Estimates for ideal, clean interfaces

Formula  Theory  Remark  Work of separation [J/m²]
P63/mmc Cr2AlC(10-10) on P63/mmc WSe2(0001)  ML-estimated r²SCAN+rVV10  this method failed a lab check: work of separation  0.46
cubic LaB6(111) on D03 LaMg3(111)  ML-estimated r²SCAN+rVV10  -  1.79